These calculated values have been blurred a little, so none is exact

approximate HSE predicts that the (N(O) + Ge(Al)) complex in alpha-Al2O3 (remark: Ge_Al–N_O(+4) may not be converged) has a transition level (+4/+2) above E_v of 0.63 eV.